Calculated results with some random noise added

{"compound": "4H-SiC", "system": "complex of arsenic substituting for silicon and germanium in place of one silicon atom", "method": "approximate HSE06", "binding energy at E_F = the conduction band's bottom [eV]": 0.23}
{"compound": "sapphire (Al2O3)", "system": "first-neighbour pair formed by Ti occupying one Al site and the Zn-on-Al substitution", "method": "approximate HSE06", "complex binding energy, Ti_Al(0) + Zn_Al(-1) → Ti_Al–Zn_Al(-1) [eV]": -0.25}
{"compound": "monoclinic HfO2", "system": "vacancy on the O sublattice next to an empty O lattice site", "method": "approximate HSE06", "defect-pair binding energy for v_O(+2) + v_O(+2) → v_O–v_O(+4) [eV]": -1.07}
{"compound": "monoclinic ZrO2", "system": "complex of N on the O site and Sc replacing a Zr atom", "method": "approximate HSE06", "remark": "N_O–Sc_Zr(+4) may not be converged", "complex binding energy for total charge +4 [eV]": 1.33}
{"compound": "wurtzite GaN", "system": "Ga monovacancy with Al at a site normally held by Ga as its nearest neighbour", "method": "approximate HSE06", "binding energy of the -1 complex [eV]": -0.19}
{"compound": "silicon", "system": "P on the Si site paired with P replacing a Si atom", "method": "approximate HSE06", "Fermi-level-dependent binding energy at the conduction band's bottom [eV]": 0.61}
{"compound": "w-AlN", "system": "Si_Al-V_Al complex", "method": "approximate HSE06", "remark": "v_Al can rearrange into a lower defect", "binding energy at E_F = the valence band's top [eV]": 0.01}
{"compound": "α-quartz SiO2", "space_group": "P3221", "system": "substitutional F on the O sublattice next to a Zr_Si substitution", "method": "approximate HSE06", "energy released by the reaction F_O(-1) + Zr_Si(0) → F_O–Zr_Si(-1) [eV]": 1.08}
{"compound": "CaF2", "space_group": "Fm-3m", "system": "nearest-neighbour configuration of Na on the Ca sublattice and Y substituting for Ca", "method": "approximate HSE06", "remark": "the host may rearrange around Na_Ca–Y_Ca(-2); the host may rearrange around Y_Ca(-1)", "binding energy (positive if they attract) (Na_Ca(-1) + Y_Ca(-1) → Na_Ca–Y_Ca(-2)) [eV]": -0.33}
{"compound": "sphalerite-type CdTe", "system": "vacancy of Te next to interstitial H", "method": "approximate HSE06", "binding energy (positive if they attract) (Fermi level at mid-gap) [eV]": 1.15}
{"compound": "diamond", "system": "1NN complex of one Al atom in place of a host C atom with the B_C substitutional defect", "method": "approximate HSE06", "binding energy (positive if they attract) (Al_C(-1) + B_C(-1) → Al_C–B_C(-2)) [eV]": -3.23}
{"compound": "hexagonal La2O3", "system": "nearest-neighbor pair of Si at a La site and a Hf atom occupying a La site", "method": "approximate HSE06", "remark": "the host may rearrange around Hf_La–Si_La(0); a level of Hf_La(0) may be missing", "neutral complex dissociation energy [eV]": 1.03}
{"compound": "beta-Si3N4", "space_group": "P63/m", "system": "V_Si defect in the first coordination shell of the O_i defect", "method": "approximate HSE06", "remark": "v_Si–O_i(+2) can rearrange into a lower defect; v_Si–O_i can rearrange into a lower defect; v_Si can rearrange into a lower defect", "fixed-charge binding energy for v_Si(0) + O_i(+1) + h⁺ → v_Si–O_i(+2) [eV]": 4.24}
{"compound": "zinc-blende GaAs", "system": "first-neighbour pair formed by the Zn-on-Ga substitution and a single Si atom replacing As", "method": "approximate HSE06", "binding energy (attraction positive) for Si_As(-1) + Zn_Ga(-1) + h⁺ → Si_As–Zn_Ga(-1) [eV]": 0.01}
{"compound": "α-SnO", "space_group": "P4/nmm", "system": "single In atom replacing Sn next to one N atom in place of a host O atom", "method": "approximate HSE06", "charge-conserving binding energy for In_Sn(-1) + N_O(-1) + 2 h⁺ → In_Sn–N_O(0) [eV]": 0.03}
{"compound": "SiGe, ordered as zinc blende (the real alloy is random)", "system": "substitutional B on the Si site adjacent to substitutional Sb on the Si site", "method": "approximate HSE06", "remark": "B_Si(-1) can rearrange into a lower defect", "fixed-charge binding energy (q = 0) [eV]": 0.77}
{"compound": "wurtzite BeO", "system": "vacancy of Be next to a vacancy of Be", "method": "approximate HSE06", "remark": "v_Be–v_Be can rearrange into a lower defect", "energy gain upon v_Be(-1) + v_Be(0) → v_Be–v_Be(-1) [eV]": 0.6}
{"compound": "2H-WSe2", "space_group": "P63/mmc", "system": "Re on W's site next to interstitial H", "method": "approximate HSE06", "remark": "the donor level of Re_W is probably too deep", "stabilization energy of the pair in Re_W(+1) + H_i(+1) → Re_W–H_i(+2) [eV]": -0.97}
{"compound": "HfZrO4", "space_group": "Pc", "system": "C on O's site next to Mg on Hf's site, an ordered alloy", "method": "approximate HSE06", "remark": "the host may rearrange around C_O–Mg_Hf(+4); C_O–Mg_Hf(+4) may not be converged; the host may rearrange around C_O(+6); C_O(+6) may not be converged; the host may rearrange around Mg_Hf(+1); a lower state of Mg_Hf(+1) may be missing", "binding energy evaluated at the host's own trapped hole's level [eV]": 1.43}
{"compound": "germanium", "system": "N on Ge's site next to interstitial F", "method": "approximate HSE06", "binding energy of the neutral pair [eV]": 1.93}
{"compound": "zinc-blende ZnS", "system": "1NN complex of a vacancy left by a missing Zn atom with Ag at a site normally held by Zn", "method": "approximate HSE06", "remark": "Ag_Zn–v_Zn can rearrange into a lower defect", "binding energy of the complex formed via Ag_Zn(-1) + v_Zn(0) → Ag_Zn–v_Zn(-1) [eV]": 0.9}
{"compound": "β-Ga2O3", "system": "Zr_Ga-V_O complex", "method": "approximate HSE06", "E_B (neutral) [eV]": -0.55}
{"compound": "bixbyite In2O3", "space_group": "Ia-3", "system": "Hf on In's site next to interstitial O", "method": "approximate HSE06", "binding energy (positive if they attract) (Fermi level at mid-gap) [eV]": 0.65}
{"compound": "MgO", "space_group": "Fm-3m", "system": "vacant magnesium site paired with the magnesium vacancy", "method": "approximate HSE06", "remark": "v_Mg–v_Mg(0) can rearrange into a lower defect; the host may rearrange around v_Mg–v_Mg(0)", "binding energy (positive if they attract) (between neutral defects) [eV]": 1.06}